These calculated values have been blurred a little, so none is exact

## rutile tin(IV) oxide (space group P42/mnm), N–Ta defect pair (NO–TaSn)
approximate HSE results
remark: N_O–Ta_Sn(+6) may not be converged; the host may rearrange around N_O–Ta_Sn(+6)
transition level above valence band (+6/+1): 0.61 eV

## monoclinic zirconium(IV) oxide (space group P21/c), diffusion of interstitial S, 2- charge state
approximate r²SCAN results
remark: r2SCAN's barrier changed by +0.90 eV from the smaller supercell to the larger, so it may not be converged in the cell's size; The r2SCAN search in 240 sites also met a path whose top is at only about 1.1 eV
migration barrier (within the (1 0 0) plane): 2.01 eV

## α-quartz silicon(IV) oxide, C–Zr defect pair (CSi–ZrSi)
approximate HSE results
remark: C_Si–Zr_Si(-2) has rearranged away from the named sites; the host may rearrange around C_Si–Zr_Si(-2)
transition level above valence band (-1/-2): 7.28 eV

## cubic yttrium sesquioxide, Si–vacancy defect pair (SiY–VO)
approximate HSE results
transition level above valence band (+3/+2): 3.65 eV

## MgO (space group Fm-3m), Pd migration by the interstitial mechanism, rock-salt, charge +2
approximate r²SCAN results
migration barrier (in all three dimensions): 1.51 eV

## germanium (Ge), Ga–N defect pair (GaGe–NGe)
approximate HSE results
transition level above valence band (0/-1): 0.87 eV

## monoclinic hafnium(IV) oxide (space group P21/c), N–Si defect pair (NO–SiHf)
approximate HSE results
remark: some electrons of N_O–Si_Hf(-3) may be the host's own; some electrons of Si_Hf(-2) may be the host's own
binding energy (positive if they attract) (Fermi level at the conduction band's bottom): -0.54 eV

## alpha-aluminum(III) oxide (space group R-3c), Cl–La defect pair (ClO–LaAl)
approximate HSE results
binding energy (positive if they attract) (Fermi level at mid-gap): 1.33 eV